Estimates, from a fitted model

compound | ML-estimated energy gap [eV]
Ge2Nd2Se7: 1.53
Cl2H11InO14: 6.25
Cs2NaInBr0.05Cl5.95: 4.76
rhombohedral La3Nb3O14Zn2 (No. 166): 3.79
LiScTe2: 1.16
Sc2CdO4: 4.60
SrAg1.6975Cu0.0525P2: 1.25
K0.2Na0.8YbS2 (R-3m): 2.65
AlAs2FeLa7S16: 1.69
Sr7H12Br2 (P-6): 4.14
orthorhombic Ca2PbS4 (No. 62): 1.97
InB1.84Al0.16Sb3: 0.66
AgGa0.61In0.39Se2: 1.56
I3N (R-3): 1.54
Mn0.32Sr0.68S: 2.72
CrFS: 1.78
tetragonal TmOCl0.8Br0.2 (No. 129): 5.87
Si0.92Ba0.08Bi2Te4: 0.25
BeLi4P2: 2.21
Ba3Ag0.5Li1.5Ge2Se8: 2.06
Tb2W3O12: 3.87
Cs2Ga2TiO6: 4.17
RbSc0.05Lu0.95Se2: 3.11
BaGeSe4Sr: 2.46
ErFP: 1.06
In0.38Ga0.6As0.4P0.62: 1.65
Cr2Li3S12Sc3: 1.35
PPbTe3: 0.79
RbPb2Br2.5Cl2.5: 3.89
Al0.2Ga0.8Ti4S8: 0.38
Cs3PS4: 3.68
K0.7Rb0.3CaH6N3: 3.64